* amorphous (HfO2)0.599(Al2O3)0.198(SiO2)0.204: ML-r²SCAN+rVV10 (remark: a learned potential made the glass) Young's modulus (Y) 134 GPa
* amorphous (HfO2)0.81(Nb2O5)0.107(Ta2O5)0.083: ML-r²SCAN+rVV10 (remark: a learned potential made the glass) Young's modulus (Y) 128 GPa
* a-Y₀.₄₄Hf₀.₂₉Zr₀.₁₆La₀.₁₁O₁.₇₂₅: ML-r²SCAN+rVV10 (remark: a learned potential made the glass) Young's modulus (Y) 121 GPa
* amorphous (Lu2O3)0.29(ZrO2)0.4(GeO2)0.155(TiO2)0.155: ML-r²SCAN+rVV10 (remark: a learned potential made the glass) Young's modulus (Y) 119 GPa